# ML estimates for materials that may not exist (not first-principles results)

ML-DFT-r2SCAN predicts that In2ZrAuN (P4/mmm) has a predicted bandgap of 0.0 eV.